Surrogate-model predictions

## YMg(110)/SrTa$_{2}$O$_{6}$(100)
ML-predicted r2SCAN+rVV10 results
remark: this method failed a lab check: work of separation
work of separation (WoS): 1.98 J/m²

## Na$_{2}$O(110)–Ta(110) interface
ML-predicted r2SCAN+rVV10 results
remark: this method failed a lab check: a work of adhesion's change between two substrates
interfacial cleavage energy: 1.91 J/m²

## TaRu(101)/W$_{2}$C(010)
ML-predicted r2SCAN+rVV10 results
work of separation (WoS): 5.03 J/m²

## MgWO$_{4}$(010)/BiO$_{2}$(11$\bar{1}$)
ML-predicted r2SCAN+rVV10 results
work of separation (WoS): 0.54 J/m²

## TaTe$_{4}$(100)/RhTe(10$\bar{1}$0)
ML-predicted r2SCAN+rVV10 results
work of separation (WoS): 0.35 J/m²

## I41md NbP(001) on C2/c BiVO4(110)
ML-predicted r2SCAN+rVV10 results
remark: this method failed a lab check: work of separation
work of separation (WoS): 2.7 J/m²

## TmTl(110)/AlB$_{2}$(0001)
ML-predicted r2SCAN+rVV10 results
work of separation (WoS): 2.79 J/m²

## AlB$_{2}$(10$\bar{1}$1)/HoHg(111)
ML-predicted r2SCAN+rVV10 results
work of separation (WoS): 2.37 J/m²

## Pd$_{3}$Sn(111)/HoAs(100)
ML-predicted r2SCAN+rVV10 results
work of separation (WoS): 1.74 J/m²

## Ba$_{2}$TiSi$_{2}$O$_{8}$(100)/CdCl$_{2}$(0001)
ML-predicted r2SCAN+rVV10 results
work of separation (WoS): 0.36 J/m²

## Zr$_{2}$Ni(110)/Si$_{3}$Ge(210) [diamond structure (310)]
ML-predicted r2SCAN+rVV10 results
remark: this method failed a lab check: work of separation
work of separation (WoS): 3.86 J/m²

## In(101)/SmRh(111)
ML-predicted r2SCAN+rVV10 results
work of separation (WoS): 2.5 J/m²